crystal & space group & theory & free-carrier plasma frequency [eV] \\
\hline
tetragonal ThPd$_2$Si$_2$ & P4/nmm & ML-r2SCAN & 4.35 \\